# Predictions of a model fitted to DFT for known or invented materials

[ML-r2SCAN+rVV10 with HSE06 band edges] rhombohedral RbSmO2(0001) with a cubic magnesium sulfide (100) overlayer (remark: 4f levels left out): valence-band offset (MgS minus RbSmO2) = -3.02 eV
[ML-r2SCAN+rVV10 with HSE06 band edges] half-Heusler niobium iron antimonide (110) with an orthorhombic yttrium orthoferrite (001) overlayer: valence-band offset (YFeO3 minus NbFeSb) = -2.22 eV
[ML-r2SCAN+rVV10 with HSE06 band edges] cubic potassium tantalate (110) with an orthorhombic molybdenum trioxide (100) overlayer: valence-band offset (MoO3 minus KTaO3) = -1.82 eV
[ML-r2SCAN+rVV10 with HSE06 band edges] paraelectric barium aluminate (0001) with a cubic zinc selenide (110) overlayer: valence-band offset (ZnSe minus BaAl2O4) = 2.20 eV
[ML-r2SCAN+rVV10 with HSE06 band edges] cubic barium stannate (100) with a rhombohedral KTbS2(10-14) overlayer (remark: 4f levels left out): valence-band offset (KTbS2 minus BaSnO3) = 1.84 eV
[ML-r2SCAN+rVV10 with HSE06 band edges] R-3m RbHoS2(10-14) on F-43m TiNiSn(100) (remark: 4f levels left out): valence-band offset (RbHoS2 minus TiNiSn) = -2.14 eV
[ML-r2SCAN+rVV10 with HSE06 band edges] pyrite-type ruthenium diselenide (100) with a trigonal cadmium metaarsenate (10-11) overlayer: valence-band offset (CdAs2O6 minus RuSe2) = -2.34 eV
[ML-r2SCAN+rVV10 with HSE06 band edges] cubic carbon(100) with a cubic gallium phosphide (110) overlayer, lattice match 3: valence-band offset (GaP minus C) = -0.11 eV
[ML-r2SCAN+rVV10 with HSE06 band edges] tetragonal copper aluminum diselenide (101) with a monoclinic ditellurium pentoxide (001) overlayer: valence-band offset (Te2O5 minus CuAlSe2) = -2.42 eV
[ML-r2SCAN+rVV10 with HSE06 band edges] tetragonal magnesium fluoride (100) with a monoclinic bismuth vanadate (010) overlayer, lattice match 2: valence-band offset (BiVO4 minus MgF2) = 3.12 eV
[ML-r2SCAN+rVV10 with HSE06 band edges] cubic strontium titanate (110) with a rhombohedral copper aluminum oxide (01-12) overlayer, lattice match 2: valence-band offset (CuAlO2 minus SrTiO3) = 2.00 eV
[ML-r2SCAN+rVV10 with HSE06 band edges] Pm-3m KMgF3(110) on P21/c Ba3P14(10-1): valence-band offset (KMgF3 minus Ba3P14) = -5.18 eV
[ML-r2SCAN+rVV10 with HSE06 band edges] orthorhombic Ag2GeS3(010) with a tetragonal barium calcium tungstate (001) overlayer: valence-band offset (Ba2CaWO6 minus Ag2GeS3) = -1.80 eV
[ML-r2SCAN+rVV10 with HSE06 band edges] tetragonal InGaP2(100) [zincblende (110)] with a tetragonal CsAuCl3(001) overlayer: valence-band offset (CsAuCl3 minus InGaP2) = -0.48 eV
[ML-r2SCAN+rVV10 with HSE06 band edges] orthorhombic strontium pyroniobate (010) with a cubic potassium chloride (100) overlayer, lattice match 2: valence-band offset (KCl minus Sr2Nb2O7) = -0.18 eV
[ML-r2SCAN+rVV10 with HSE06 band edges] tetragonal strontium carbonate (100) with a L-Mg2NF(101) overlayer: valence-band offset (Mg2NF minus SrCO3) = 2.55 eV